Surrogate-model predictions

Task: estimate the estimated r2SCAN+rVV10 result for Ba2BiSbO6(11-20) [R-3]/B6P(10-11) [R-3m].
Answer: work of separation 2.96 J/m²